Machine-learning estimates, not calculations

surrogate r2SCAN+rVV10 predicts that F-43m ZnTe(111)B on Pnma BiF3(100) has an interfacial work of separation of 0.78 J/m^2.

surrogate r2SCAN+rVV10 gives Pm-3m KZnF3(110) on R-3m CuCrO2(1-102) an interfacial work of separation of 1.01 J/m^2.

surrogate r2SCAN+rVV10 gives Fm-3m MgS(100)/R-3m BaSiF6(11-20) an interfacial work of separation of 0.31 J/m^2.

surrogate r2SCAN+rVV10 predicts that P63mc MoN(10-11) on P4/mmm FePt(100) has an interfacial work of separation of 4.51 J/m^2.

surrogate r2SCAN+rVV10 gives I4/mmm Pa(110)/Pm-3m TiIr3(100) an interfacial work of separation of 6.28 J/m^2.

surrogate r2SCAN+rVV10 gives I4/mcm Ta2Si(101) on Fm-3m BaTe(100) (remark: this method failed a lab check: work of separation) an interfacial work of separation of 1.14 J/m^2.

surrogate r2SCAN+rVV10 gives P63/mmc NiAs(10-11)/Im-3m V(110) an interfacial work of separation of 4.08 J/m^2.

surrogate r2SCAN+rVV10 predicts that Ag(001) in contact with KTaO3(110) (remark: this method failed a lab check: a work of adhesion's change between two substrates) has an interfacial work of separation of 0.7 J/m^2.

surrogate r2SCAN+rVV10 predicts that Pm-3m LaPb3(110)/Pm-3m FeNi3(110) has an interfacial work of separation of 2.64 J/m^2.

surrogate r2SCAN+rVV10 gives Hf(0001) in contact with KCl(110) (remark: this method failed a lab check: a work of adhesion's change between two substrates) an interfacial work of separation of 0.72 J/m^2.

surrogate r2SCAN+rVV10 predicts that Cmcm Hf3AlN(021)/P21/m ZrTe3(001) has an interfacial work of separation of 1.74 J/m^2.

surrogate r2SCAN+rVV10 gives Im-3m Fe(111) on Pm-3m LaSn3(110) an interfacial work of separation of 2.67 J/m^2.